amorphous Ge18As6Sb18Se58; an ML model of a learned potential; mass density 4.64 g cm⁻³
Fm-3m SrF2(111) on P-3m1 La2O2Se(0001); ML-r²SCAN+rVV10 (remark: this method failed a lab check); interface separation energy 1.06 J m⁻²
CuGe2Se4 (P-42m); ML-r²SCAN+rVV10; shear modulus G 16.0 GPa
ScMn8Si2W6(10-2) surface (P-1, triclinic); ML-r²SCAN; vacuum work function 4.06 eV
In3AlSb4 (P-43m), (210) surface; ML-r²SCAN+rVV10; surface formation energy 0.75 J m⁻²
monolayer BiOI on NbS2; ML-r²SCAN+rVV10 with HSE06 band edges (remark: this method failed a lab check); Schottky barrier to the conduction band 1.31 eV
amorphous (MgO)0.475(SiO2)0.42(Nb2O5)0.105; ML-r²SCAN+rVV10 (remark: a learned potential made the glass); elastic modulus 92 GPa
Mg3Zr2 (R-3m, rhombohedral); ML-r²SCAN; plasma energy 3.59 eV
Zn3P4S (Pna2_1, orthorhombic); ML-HSE06; predicted bandgap 2.20 eV
Ca5SnTe6(131) surface (C2/m, monoclinic), from the bulk band edges; ML-HSE06; E_vac − E_VBM 4.79 eV
junction between AlxGa1−xN (x = 0.9375) and Mg0.125Cd0.125Zn0.75O on a (0001) AlN substrate; ML-HSE06 with spin–orbit coupling (remark: this method failed a lab check); conduction band discontinuity ΔE_c (positive if higher in Mg0.125Cd0.125Zn0.75O) -1.58 eV
Cu2MnThO6 (I4/m, tetragonal), T/K = 300; ML-r²SCAN+U; isotopically pure lattice thermal conductivity 5.2 W m⁻¹ K⁻¹
Rh3Ti on amorphous ZrO2; ML-r²SCAN (remark: a learned potential made the glass; this method failed a lab check); effective metal work function 4.47 eV
LiZrCo4 (F-43m, cubic); ML-r²SCAN; predicted bandgap 0.00 eV
RhTc2(102) surface (Pnma, orthorhombic); ML-r²SCAN; r²SCAN adsorption energy of H -0.81 eV
crystalline W3Ca on an amorphous ZrO2 substrate, with 7 O/nm² at the interface; ML-r²SCAN (remark: a learned potential made the glass; this method failed a lab check); effective metal work function 3.55 eV